HfN in contact with GaP(110) was studied in ML-r2SCAN, where its interfacial energy γ equals 1.31 J/m^2.